Estimated by a model fitted to DFT

Formula, Functional, Remark, Work of separation [J/m^2]
P6/mmm ThIr5(0001) on P63/mmc ZrNi3(0001), ML-r²SCAN+rVV10, -, 5.4
Fd-3m YRh2(100) on Fm-3m HfC(100), ML-r²SCAN+rVV10, -, 2.67
P42/nmc ZrO2(001) on P4/mmm TlAlF4(001), ML-r²SCAN+rVV10, -, 0.35
PbFCl-type LaSF(001)/cubic C(111), ML-r²SCAN+rVV10, -, 1.89
P63/m Nb3Se4(10-10) on P63mc ZnO(10-10), ML-r²SCAN+rVV10, this method failed a lab check: work of separation, 1.25
P42/mnm MgF2(101) on Fddd RuAl2(001), ML-r²SCAN+rVV10, -, 0.77
Fm-3m Rh(110) on P63/mmc ZrNi3(10-10), ML-r²SCAN+rVV10, -, 4.75
tetragonal CoSn2(101)/tetragonal Co2B(101), ML-r²SCAN+rVV10, -, 2.94